Machine-learning estimates, not calculations

| Formula | Theory | Remark | Work per unit area to separate the interface into two free surfaces [J/m²] |
|---|---|---|---|
| Fm-3m CaF2(111) on P-3m1 Ba5Nb4O15(0001) | estimated r2SCAN+rVV10 | - | 0.4 |
| V₃Si (100) (Pm3̄n)/TlErS₂ (0001) (R3̄m) stack | estimated r2SCAN+rVV10 | this method failed a lab check: work of separation | 1.2 |
| P-3m1 PtTe2(0001) on Pm-3m ScRh3(111) | estimated r2SCAN+rVV10 | - | 2 |
| Imma Zn2SnO4(001) [spinel (100)] on P63mc GaN(11-20) | estimated r2SCAN+rVV10 | - | 1.5 |